crystal; theory; specific interfacial energy [J/m²]
Ti3SiC2 on Si(111); ML-r2SCAN; 0.47